Learned estimates of DFT results for possibly hypothetical materials:

- NaHBrCl (Pm, No. 6): ML-r2SCAN+rVV10 shifted to the HSE06 gap E_onset (direct absorption, α = 1/μm) 5.90 eV